Surrogate-model predictions

- Fe (110) deposited on B-terminated Mo₂B (001): ML-estimated r2SCAN+rVV10 (remark: this method has passed no lab check, and failed one on pairs that react) work of interfacial separation per unit area 4.69 J/m²
- Cu₁₅Si₄ (100) [I-43d] grown on Nb (110) [Im-3m]: ML-estimated r2SCAN+rVV10 interface separation energy 3.93 J/m²
- MoO₂ (100) [P4₂/mnm] grown on Pd₃Sn (110) [Pm-3m]: ML-estimated r2SCAN+rVV10 interface separation energy 1.19 J/m²
- P63/mmc Re(10-10) on I41/a BaMoO4(101): ML-estimated r2SCAN+rVV10 (remark: this method failed a lab check: work of separation) interface separation energy 0.8 J/m²
- Bi₂O₂Se (103) [I4/mmm] grown on CuInS₂ (110) [I-42d]: ML-estimated r2SCAN+rVV10 interface separation energy 0.63 J/m²
- SrHg (100) [Pm-3m] grown on CoAsS (010) [Pca2₁]: ML-estimated r2SCAN+rVV10 (remark: this method failed a lab check: work of separation) interface separation energy 2.01 J/m²
- ZrS (001) [P4/nmm] grown on ZrPtGe (100) [Pnma]: ML-estimated r2SCAN+rVV10 interface separation energy 2.01 J/m²
- HfRu (110) [Pm-3m] grown on TmMg (110) [Pm-3m]: ML-estimated r2SCAN+rVV10 interface separation energy 3.27 J/m²
- BeAl₂O₄ (101) [Pnma] grown on Cr₂O₃ (01-12) [R-3c]: ML-estimated r2SCAN+rVV10 interface separation energy 2.71 J/m²
- BaNbO₃ (100) [Pm-3m] grown on ZnRh₂O₄ (100) [Fd-3m]: ML-estimated r2SCAN+rVV10 (remark: this method failed a lab check: work of separation) interface separation energy 3.79 J/m²
- I-42d CuBSe2(101) on Amm2 BaTiO3(010): ML-estimated r2SCAN+rVV10 interface separation energy 0.93 J/m²
- La₂O₂Te (101) [I4/mmm] grown on BaCl₂ (001) [Pnma]: ML-estimated r2SCAN+rVV10 interface separation energy 0.5 J/m²
- ZnO (0001)B [P6₃mc] grown on SrZnO₂ (001) [Pnma]: ML-estimated r2SCAN+rVV10 interface separation energy 1.81 J/m²
- AuZn (110) [Pm-3m] grown on Ti₃O (0001) [P-31c]: ML-estimated r2SCAN+rVV10 interface separation energy 3.84 J/m²
- RuAl (110) deposited on rock salt-type TaN (110): ML-estimated r2SCAN+rVV10 (remark: this method has passed no lab check, and failed one on pairs that react) work of interfacial separation per unit area 4.24 J/m²
- Pm-3m Ti3AlN(110) on I4/mcm Ta5Si3(110): ML-estimated r2SCAN+rVV10 interface separation energy 4.25 J/m²
- Ta₆S (10-1) [C2/c] grown on Ti₂AlC (0001) [P6₃/mmc]: ML-estimated r2SCAN+rVV10 interface separation energy 4.02 J/m²
- Ni (100) [Fm-3m] grown on BaO (100) [Fm-3m]: ML-estimated r2SCAN+rVV10 (remark: this method failed a lab check: work of separation) interface separation energy 0.76 J/m²
- R-3m RbNdS2(0001) on P42/nmc HfO2(101): ML-estimated r2SCAN+rVV10 interface separation energy 0.26 J/m²
- Th (111) [Fm-3m] grown on PtTe₂ (0001) [P-3m1]: ML-estimated r2SCAN+rVV10 interface separation energy 1.77 J/m²
- Pd₃Sn (111) [Pm-3m] grown on Sr₂Ta₂O₇ (010) [Cmcm]: ML-estimated r2SCAN+rVV10 (remark: this method failed a lab check: work of separation) interface separation energy 0.63 J/m²
- YGe₃ (010) [Cmcm] grown on Ni₃Sn₄ (100) [C2/m]: ML-estimated r2SCAN+rVV10 interface separation energy 2.73 J/m²
- La (111) deposited on Ti-terminated Ti₂AlC (0001): ML-estimated r2SCAN+rVV10 (remark: this method has passed no lab check, and failed one on pairs that react) work of interfacial separation per unit area 2.77 J/m²
- LaZn₅ (10-10) [P6/mmm] grown on CoSn₂ (100) [I4/mcm]: ML-estimated r2SCAN+rVV10 interface separation energy 2.23 J/m²